Estimated by a model fitted to DFT

crystal, method, interfacial work of separation [J m-2]
film of orthorhombic Ag2SeO4(011) on cubic RbAu(100), ML-predicted r2SCAN+rVV10, 0.8
film of cubic Ag(111) on hexagonal SrAg5(10-10), ML-predicted r2SCAN+rVV10, 1.83